Surrogate-model predictions

| formula | space group | system | method | remark | result |
|---|---|---|---|---|---|
| monoclinic hafnium dioxide | P2$_{1}$/c | indium on the hafnium site complexed with a missing hafnium atom | ML-estimated HSE06 | - | E$_{bind}$ for E$_{F}$ at midgap (positive = bound) -0.66 eV |
| α-quartz silicon dioxide | - | arsenic on the silicon site complexed with iodine on the oxygen site | ML-estimated HSE06 | - | E$_{bind}$ for (As$_\text{Si}$-I$_\text{O}$)[0] formed from As$_\text{Si}$[-1] + I$_\text{O}$[+1] (positive = bound) 2.6 eV |
| gallium(III) nitride | - | hafnium on the gallium site complexed with the nitrogen self-interstitial | ML-HSE06 | - | E$_{bind}$ for E$_{F}$ at midgap (positive = bound) 0.18 eV |
| ordered Hf$_{0.5}$Zr$_{0.5}$O$_{2}$ | Pc | lanthanum on the hafnium site complexed with a sodium interstitial, chemically ordered alloy | ML-estimated HSE06 | shallow levels aren't counted | (0/+1) level relative to the valence band maximum 0.61 eV |
| corundum (aluminium oxide) | - | beryllium on the aluminum site complexed with a chlorine interstitial | estimated HSE06 | - | E$_{bind}$ for (Be$_\text{Al}$-Cl$_\text{i}$)[-1] formed from Be$_\text{Al}$[-1] + Cl$_\text{i}$[0] (positive = bound) 0.82 eV |
| monoclinic zirconium oxide | - | gallium on the zirconium site complexed with phosphorus on the oxygen site | estimated HSE06 | - | E$_{bind}$ for (Ga$_\text{Zr}$-P$_\text{O}$)[+6] formed from Ga$_\text{Zr}$[-1] + P$_\text{O}$[+7] (positive = bound) 2.92 eV |
| 4H-silicon carbide | - | germanium on the carbon site complexed with a missing carbon atom | ML-predicted HSE06 | shallow levels aren't counted | (0/+2) level relative to the valence band maximum 1.57 eV |
| rutile germanium oxide | - | aluminum on the germanium site complexed with calcium on the germanium site | ML-predicted HSE06 | shallow levels aren't counted | (-3/-2) level relative to the valence band maximum 1.98 eV |
| beta-gallia | C2/m | lithium on the gallium site complexed with a copper interstitial | estimated HSE06 | shallow levels aren't counted | (+1/+2) level relative to the valence band maximum 0.38 eV |
| gallium(III) arsenide | - | carbon interstitial complexed with a chlorine interstitial | estimated HSE06 | - | E$_{bind}$ for E$_{F}$ at the CBM (positive = bound) 0.7 eV |
| zinc-blende boron nitride | - | bromine on the nitrogen site complexed with a potassium interstitial | ML-estimated HSE06 | shallow levels aren't counted | (-1/+1) level relative to the valence band maximum 5.68 eV |
| silicon | - | substitutional cobalt complexed with substitutional platinum | ML-predicted HSE06 | shallow levels aren't counted | (-1/0) level relative to the valence band maximum 0.75 eV |